compound  theory  n-type Schottky barrier height [eV]
Sn(100) on GeO2(100) (rutile structure)  ML-r2SCAN+rVV10 with HSE06 band edges  -0.30
Re(0001) coating on zircon-structured YVO4(110)  ML-r2SCAN+rVV10 with HSE06 band edges  0.45
Cd(0001) on YAlO3(001) (orthorhombic perovskite structure)  ML-r2SCAN+rVV10 with HSE06 band edges  3.31
Mo(110) on HfSiO4(100) (zircon structure)  ML-r2SCAN+rVV10 with HSE06 band edges  2.50
CuPd(110) coating on scheelite-structured CaWO4(001)  ML-r2SCAN+rVV10 with HSE06 band edges  1.49
RuAl(110) coating on GeO2(101) (rutile type)  ML-r2SCAN+rVV10 with HSE06 band edges  0.61
Pt3Sn(111) coating on wolframite-structured MgWO4(−111)  ML-r2SCAN+rVV10 with HSE06 band edges  1.13
Os(0001) coating on spinel-structured MgGa2O4(001)  ML-r2SCAN+rVV10 with HSE06 band edges  1.78
Cr(110) on Sc2Si2O7(110) (thortveitite structure)  ML-r2SCAN+rVV10 with HSE06 band edges  1.60
V(110) coating on scheelite-structured CaWO4(112)  ML-r2SCAN+rVV10 with HSE06 band edges  1.07
Pd(111) coating on litharge-structured PbO(001)  ML-r2SCAN+rVV10 with HSE06 band edges  0.94
Pb(111) coating on monoclinic tungsten trioxide-structured WO3(001)  ML-r2SCAN+rVV10 with HSE06 band edges  0.28
Ag(111) coating on scheelite-structured PbWO4(101)  ML-r2SCAN+rVV10 with HSE06 band edges  1.95
Pd(111) coating on paratellurite-structured TeO2(100)  ML-r2SCAN+rVV10 with HSE06 band edges  2.15
In(101) coating on antifluorite-structured Na2O(111)  ML-r2SCAN+rVV10 with HSE06 band edges  1.45
Ir(111) on Li2SiO3(100) (lithium metasilicate structure)  ML-r2SCAN+rVV10 with HSE06 band edges  4.31
Rh(001) coating on Al2O3(01−12) (corundum type)  ML-r2SCAN+rVV10 with HSE06 band edges  4.49
Tl(0001) coating on orthorhombic perovskite-structured CaSnO3(001)  ML-r2SCAN+rVV10 with HSE06 band edges  0.73
Zr(0001) on ZrSiO4(101) (zircon structure)  ML-r2SCAN+rVV10 with HSE06 band edges  1.87
Pt(111) coating on GeO2(100) (rutile type)  ML-r2SCAN+rVV10 with HSE06 band edges  0.17
Pt(111) coating on β-YF3-structured YF3(001)  ML-r2SCAN+rVV10 with HSE06 band edges  5.49
Ag(001) on SrF2(110) (fluorite structure)  ML-r2SCAN+rVV10 with HSE06 band edges  4.03
CuPd(110) coating on lithium niobate-structured LiNbO3(11−20)  ML-r2SCAN+rVV10 with HSE06 band edges  1.13
Pb(111) on YOF(0001) (rhombohedral oxyfluoride structure)  ML-r2SCAN+rVV10 with HSE06 band edges  2.81
Re(0001) coating on rock salt-structured NaF(001)  ML-r2SCAN+rVV10 with HSE06 band edges  4.17
V(110) on ZrSiO4(101) (zircon structure)  ML-r2SCAN+rVV10 with HSE06 band edges  1.88
Ru(0001) coating on rhombohedral perovskite-structured LaAlO3(10−14)  ML-r2SCAN+rVV10 with HSE06 band edges  1.75
Tl(0001) coating on SnO2-terminated cubic perovskite-structured BaSnO3(001)  ML-r2SCAN+rVV10 with HSE06 band edges  -0.14
Ti(0001) on YAlO3(001) (orthorhombic perovskite structure)  ML-r2SCAN+rVV10 with HSE06 band edges  2.54
Cu(111) on Ga2O3(0001) (corundum structure)  ML-r2SCAN+rVV10 with HSE06 band edges  1.96
CuPd(110) on Al-ended LiAlO2(101) (γ-LiAlO2 structure)  ML-r2SCAN+rVV10 with HSE06 band edges  3.56
Ni(001) coating on fluorite-structured SrF2(110)  ML-r2SCAN+rVV10 with HSE06 band edges  3.69